rhombohedral Ca₂Be₃Te₅ in R3̄ was studied in ML-r2SCAN (remark: without LO-TO splitting), where its highest phonon wavenumber at q = 0 (without LO–TO splitting) equals 535 1/cm.

orthorhombic SrZr₄N₆ in Cmcm was studied in ML-r2SCAN (remark: without LO-TO splitting), where its highest phonon wavenumber at q = 0 (without LO–TO splitting) equals 768 1/cm.

Within ML-r2SCAN, AgScHf2O6 in C2/c (remark: without LO-TO splitting) is found to have a highest phonon wavenumber at q = 0 (without LO–TO splitting) of 767 1/cm.

orthorhombic TlYCdTe₃ in Cmcm was studied in ML-r2SCAN+rVV10 (remark: without LO-TO splitting), where its highest phonon wavenumber at q = 0 (without LO–TO splitting) equals 175 1/cm.